Estimates, from a fitted model

ML-estimated direct bandgap [eV]:
(OH₃NH₃)₃Bi₂Cl₉, 4.41
V6Si4SeO12, 2.50
NaCaCl3, 7.66
CeTa4S8, 0.42
Ba₂Pb₃O₈ (#166), 1.76
Cu₀.₃₂Bi₁.₄₉Cr₀.₅₁S₃, 0.77
Ge0.18Sn0.82S, 1.37
Sn0.93P0.07S, 1.40
Sn₀.₉₉Al₀.₀₁Se₂ (#164), 1.54
zinc indate, 3.40
Zn₀.₉₄Hg₀.₀₆In₂S₄, 2.10
Sn0.9In0.1S, 1.29
TiSO, 1.57
Co(GeP)₃, 1.04
HoFeSe₃, 0.65
Cs₂AgBiBr₃.₂I₂.₈, 2.25
In₂HgO₄, 2.16
RbBaPS₄, 3.84
RbTe₆Bi₄ (#12), 0.34